ML estimates for materials that may not exist (not simulated directly):

Er2CuPd3(110) [#47] | ML-RPBE | RPBE-calculated adsorption energy E_ads for CO: -1.0 eV
In4O5Cl2 [P21/c] | ML-r2SCAN+rVV10 | hole effective mass mh*: 5 m_e
InAl2P3 [Cc], C on P's site | ML-r2SCAN with HSE06 band edges (remark: further charges may be stable) | E(0/-) - E_VBM: 0.1 eV
TaC(100)/FePd(001) | ML-r2SCAN+rVV10 (remark: this method failed a lab check) | work of separation W_sep: 3.2 J m⁻²